Machine-learning estimates, not calculations

crystal	theory	work of separation [J/m²]
cubic Al(111) covered by tetragonal Hf3Si2(110)	ML-estimated r2SCAN+rVV10	3.5